crystal, symmetry, case, method, remark, transition level above valence band (+1/0) [eV]
Ca₃Zr₂O₇ (calcium zirconium oxide), "I4/mmm, tetragonal", Se_O, ML-r2SCAN with HSE06 band edges, further charges may be stable, 1.49
CsCaTlTe2, P31c, Ca on Tl's site, ML-DD-RSH-CAM, further charges may be stable, 2.24